Within ML-DFT-r2SCAN, Yb2V2C3 (C2/m, no. 12) is found to have a universal anisotropy index of 0.5. Within ML-DFT-r2SCAN, TiMn6P4 (P-6m2, no. 187) is found to have a universal anisotropy index of 0.10. Ac2Sn(SO4)2(TeO3)2 (P-1, no. 2) was studied in ML-r2SCAN+U, where its universal anisotropy index equals 2.2. Within ML-r2SCAN+U, CoBiMnSrO6 (Pc, no. 7) is found to have a universal anisotropy index of 0.11. Within ML-DFT-r2SCAN, Li2ZrSeS2 (C2/m, no. 12) is found to have a universal anisotropy index of 0.7. NiSnF6 (R-3) was studied in ML-r2SCAN+U, where its universal anisotropy index equals 2.8. Hf5Ru8In5 (Cmmm, no. 65) was studied in ML-DFT-r2SCAN, where its universal anisotropy index equals 0.17. CsRb2SiF7 (P4/mbm, no. 127) was studied in ML-DFT-r2SCAN, where its universal anisotropy index equals 0.6. Mg3BCNCl2 (Pnma) was studied in ML-DFT-r2SCAN, where its universal anisotropy index equals 0.9. Ca5(PO4)3Br (P63/m, no. 176) was studied in ML-DFT-r2SCAN, where its universal anisotropy index equals 0.12. Cs3NaAg2Sb2 (F-43m, no. 216) was studied in ML-DFT-r2SCAN, where its universal anisotropy index equals 0.8. Tm2MgSnSO5 (P-1, no. 2) was studied in ML-DFT-r2SCAN, where its universal anisotropy index equals 0.8.